Learned estimates of DFT results for possibly hypothetical materials (not first-principles results):

| compound | space group | theory | imaginary part of the dielectric constant at a wavelength of 633 nm |
|---|---|---|---|
| Y6Mg3AlPd16Rh8Au2 | R3m | ML-r²SCAN | 20.9 |
| triclinic Ta3Cu3Ag | P1, #1 | ML-r2SCAN+rVV10 | 23.1 |
| tetragonal Sc12As4P2N3 | I4/mmm, #139 | ML-r²SCAN | 5.5 |
| orthorhombic FeAgO | Cmce, #64 | ML-r²SCAN | 9.2 |
| BaPd4Zn3 | P4/mmm | ML-r²SCAN | 15.4 |
| orthorhombic ScPdCd2 | Cmcm, #63 | ML-r²SCAN | 16.9 |
| cubic ThSi (thorium monosilicide) | Pm-3m, #221 | ML-r²SCAN | 22.6 |
| SnZrCoAg | F-43m | ML-r²SCAN | 19.8 |
| cubic Dy3PbPd | Pm-3m, #221 | ML-r²SCAN | 17.6 |
| Ca15Mg3Zn4Co2 | P3 | ML-r²SCAN | 8.8 |
| trigonal BeRu3Pt2W3Au | P3m1, #156 | ML-r²SCAN | 33.7 |
| monoclinic VPt8B2 | C2/m, #12 | ML-r²SCAN | 27.5 |
| Sc6Au16Ir7 | Fm-3m | ML-r²SCAN | 22.8 |
| GdRh2 | Fd-3m | ML-r²SCAN | 28.9 |
| Zr2PdH2 | I4/mmm | ML-r²SCAN | 9.2 |
| hexagonal Ag3NiRhPtAl3 | P-6, #174 | ML-r²SCAN | 14.0 |
| monoclinic Hf3PtGa3 | C2/m, #12 | ML-r²SCAN | 17.1 |
| monoclinic Y4AuTeSe2 | P2/m, #10 | ML-r2SCAN+rVV10 | 8.6 |
| trigonal YPdSe | P-3m1, #164 | ML-r2SCAN+rVV10 | 8.4 |
| tetragonal ordered BaIr2Sb0.5As1.5 | P-4m2, #115 | ML-r²SCAN | 13.1 |
| monoclinic Ca3WAl3 | C2/m, #12 | ML-r²SCAN | 16.2 |
| tetragonal Rh3CoIn4 | P4/mmm, #123 | ML-r²SCAN | 16.1 |
| trigonal BiGe2Al3 | P-3m1, #164 | ML-r2SCAN+rVV10 | 16.0 |
| hexagonal NaC7Bi3 | P6/m, #175 | ML-r2SCAN+rVV10 | 4.8 |